Machine-learning estimates, not calculations

Compound  Space group  Case  Functional  Remark  Result
w-AlN  -  Mn on the Al site next to Sn on the Al site  ML-predicted HSE06  shallow levels aren't counted  transition level above valence band (+2/+1) 0.8 eV
alpha-quartz SiO2  No. 154  Cu interstitial next to the N interstitial  ML-HSE06  shallow levels aren't counted  transition level above valence band (0/-2) 6.96 eV
α-Al2O3  -  Ca on the Al site next to In on the Al site  estimated HSE06  shallow levels aren't counted  transition level above valence band (+1/0) 0.64 eV
monoclinic HfO2  -  La on the Hf site next to Li on the Hf site  ML-HSE06  shallow levels aren't counted  transition level above valence band (+1/0) 0.51 eV
HfZrO4  No. 7  S on the O site next to W on the Zr site, an ordered alloy  ML-estimated HSE06  shallow levels aren't counted  transition level above valence band (-1/-2) 4.86 eV
alpha-quartz GeO2  -  As on the Ge site next to Li on the Ge site  ML-predicted HSE06  shallow levels aren't counted  transition level above valence band (0/-1) 2.61 eV
m-ZrO2  -  Ti on the Zr site next to a Zr-on-O antisite defect  estimated HSE06  shallow levels aren't counted  transition level above valence band (+3/+2) 2.94 eV
Si-I  -  Li substitutional next to the Ni interstitial  ML-estimated HSE06  shallow levels aren't counted  transition level above valence band (+1/0) 0.15 eV
sinoite (Si2N2O)  -  Ga on the Si site next to Mn on the Si site  ML-HSE06  shallow levels aren't counted  transition level above valence band (-1/-2) 3.38 eV
hexagonal GaN  -  C on the N site next to the Fe interstitial  ML-estimated HSE06  shallow levels aren't counted  transition level above valence band (+2/+1) 0.66 eV
CuAu-type InGaAs2  -  Ge on the Ga site next to a Ga monovacancy, an ordered alloy  ML-predicted HSE06  shallow levels aren't counted  transition level above valence band (-1/-2) 0.33 eV
InGaZnO4  No. 10  Sr on the Ga site next to the F interstitial, an ordered alloy  ML-estimated HSE06  shallow levels aren't counted  transition level above valence band (-1/-2) 1.39 eV
4H-SiC  -  Bi on the Si site next to Te on the C site  ML-HSE06  shallow levels aren't counted  transition level above valence band (+3/+1) 1.27 eV
bixbyite Sc2O3  -  Hf on the Sc site next to In on the Sc site  estimated HSE06  shallow levels aren't counted  transition level above valence band (-1/-2) 5.65 eV
beta-Ga2O3  -  Mo on the Ga site next to Si on the Ga site  surrogate HSE06  shallow levels aren't counted  transition level above valence band (+2/+1) 2.81 eV
MgO  No. 225  Be on the Mg site next to Cd on the Mg site  surrogate HSE06  shallow levels aren't counted  transition level above valence band (0/-1) 6.19 eV
2H-MoS2  No. 194  Hf on the Mo site next to P on the S site  ML-estimated HSE06  shallow levels aren't counted  transition level above valence band (0/-1) 0.24 eV
h-BN  P63/mmc  As on N's site next to interstitial H  ML-estimated HSE06  shallow levels aren't counted  transition level above valence band (+1/0) 3.28 eV
C  Fd-3m  B on C's site next to Hf on C's site  surrogate HSE06  shallow levels aren't counted  transition level above valence band (0/-1) 3.15 eV
A-La2O3  -  Ga on the La site next to an O monovacancy  surrogate HSE06  shallow levels aren't counted  transition level above valence band (-2/-3) 4.92 eV